Machine-learning estimates, not calculations

{"compound": "LiYF4(101) (scheelite structure)–NiAl(110) interface", "method": "surrogate r2SCAN+rVV10", "remark": "this method failed a lab check: a work of adhesion's change between two substrates", "work of separation [J/m²]": 0.47}
{"compound": "TiSi2(001) [Fddd]/tetragonal FePt(101) stack", "method": "surrogate r2SCAN+rVV10", "work of separation [J/m²]": 4.21}
{"compound": "Fm-3m InTe(111) on Pm-3m LuMg(111)", "method": "surrogate r2SCAN+rVV10", "work of separation [J/m²]": 2.74}
{"compound": "cubic NbO(100)/tetragonal CuAl2(211) stack", "method": "surrogate r2SCAN+rVV10", "work of separation [J/m²]": 3.17}
{"compound": "monoclinic Ni3Sn4(100)/rhombohedral RbLuS2(0001) stack", "method": "surrogate r2SCAN+rVV10", "remark": "this method failed a lab check: work of separation", "work of separation [J/m²]": 0.37}
{"compound": "TaN-terminated Ta2N(−12−11) (ε-Fe2N structure)–Ni(001) interface", "method": "surrogate r2SCAN+rVV10", "remark": "this method has passed no lab check, and failed one on pairs that react", "work of separation [J/m²]": 4.78}
{"compound": "orthorhombic Y3Ge5(010)/CsCl-type VTc(110) stack", "method": "surrogate r2SCAN+rVV10", "work of separation [J/m²]": 3.26}
{"compound": "RhSi(001) (FeSi structure)–Rh(001) interface", "method": "surrogate r2SCAN+rVV10", "remark": "this method has passed no lab check, and failed one on pairs that react", "work of separation [J/m²]": 4.05}
{"compound": "P6/mmm BaAg5(10-10) on Pnnm PtGe2(010)", "method": "surrogate r2SCAN+rVV10", "work of separation [J/m²]": 2.03}
{"compound": "P6/mmm YbSi2(11-20) on P-6m2 LiPd(0001)", "method": "surrogate r2SCAN+rVV10", "work of separation [J/m²]": 3.03}
{"compound": "Fm-3m Cu(110) on P213 RhSi(110)", "method": "surrogate r2SCAN+rVV10", "work of separation [J/m²]": 3.03}
{"compound": "rhombohedral Ti5Al2C3(0001)/cubic CuI(111)A stack", "method": "surrogate r2SCAN+rVV10", "remark": "this method failed a lab check: work of separation", "work of separation [J/m²]": 1.58}
{"compound": "Pnma MoGe2(001) on Fm-3m AcH2(111)", "method": "surrogate r2SCAN+rVV10", "work of separation [J/m²]": 2.12}
{"compound": "hexagonal ZnO(10-10)/monoclinic TiS3(10-1) stack", "method": "surrogate r2SCAN+rVV10", "work of separation [J/m²]": 0.67}
{"compound": "P63/mmc C(0001) on P42/nmc Nb4O5(201)", "method": "surrogate r2SCAN+rVV10", "work of separation [J/m²]": 0.37}
{"compound": "hexagonal Zn(0001)/hexagonal NbAu2(10-11) stack", "method": "surrogate r2SCAN+rVV10", "work of separation [J/m²]": 2.45}